| Compound | Symmetry | Functional | Birefringence |
|---|---|---|---|
| monoclinic Ru2K3LiO6 | C2/m | ML-PBEsol+U | 0.899 |
| orthorhombic GaAgTe2 | Pna2_1 | ML-r²SCAN | 0.035 |
| monoclinic SnLi2SiSe4 | Cc | ML-r2SCAN+U and HSE06 | 0.211 |
| monoclinic Ga3Al2Ca3N7 | C2/c | ML-r²SCAN | 0.068 |
| Ba3(BO3)(AsO4) | P63mc | ML-HSE06 | 0.017 |
| trigonal SnAlO3 | P-31m | ML-HSE06 | 0.124 |
| Rb3NbS4 | Pnma | ML-r2SCAN and r2SCAN+rVV10 | 0.026 |
| orthorhombic Ga2InN3 | Cmc2_1 | ML-r²SCAN | 0.030 |
| monoclinic MoSr2F8 | C2/m | ML-HSE06 | 0.046 |
| monoclinic TaSc2BiO8 | Cc | ML-HSE06 | 0.150 |
| NdNb8CuO22 | P321 | ML-HSE06 | 0.065 |
| hexagonal CdRbCl3 | P6_3/mmc | ML-HSE06 | 0.025 |
| CrW3(PO4)6 | P1 | ML-HSE06 | 0.061 |
| orthorhombic Al2Ba2O5 | Imma | ML-HSE06 | 0.028 |
| monoclinic SnCoO3 | C2/c | ML-HSE06 | 0.053 |
| orthorhombic LuLiO2 | Pnma | ML-HSE06 | 0.064 |
| BiSr2MoO6 | R3 | ML-HSE06 | 0.046 |
| tetragonal InAgSiTe4 | I-4 | ML-r2SCAN, of the electrons alone, at long wavelengths | 0.023 |
| Sr3Pd2Se6 | P-1 | ML-HSE06 | 0.676 |
| monoclinic YBaF5 | Pm | ML-r²SCAN | 0.028 |
| monoclinic Mg2MoO7Se | P2_1 | ML-r²SCAN | 0.039 |
| monoclinic ScLiSrTe3 | P2_1/m | ML-r²SCAN | 0.226 |
| orthorhombic Pb2MgNa2O6 | Fdd2 | ML-r²SCAN | 0.199 |
| tetragonal VSO4 | I4_1md | ML-HSE06 | 0.072 |